Estimates, from a fitted model

For each compound: ML-estimated highest phonon frequency [THz]; ML-estimated mean atomic volume [Å³/atom]
RuLiON is 23 10.03
Sm2MnBaS6 is 12 23.0
PbMo₂CaO₈ is 27 14.06
Ba₀.₈Pd₀.₂YFeCuO₄.₉₅ is 20 12.59
P4/nmm MnTmPO is 16 15.73
Dy3IrC is 13 21.1
SnAlSrH is 34 22.6
AgAl0.38Co0.62O2 is 21 11.19
Hf₀.₁Sn₀.₉GeO₄ is 26 10.75
PdNa₂N₂ is 26 14.06
AlGdBr is 9.1 25.8
Mn₂Nb₂Se₅S is 10 20.6
P-3m1 Ba3BeNb2O9 is 26 13.56
Ca₂NiO₂Ag₂Se₂ is 14 16.80
AuBr₄O₁₀ is 27 15.99
As₁.₈P₀.₂MnO₆ is 25 10.78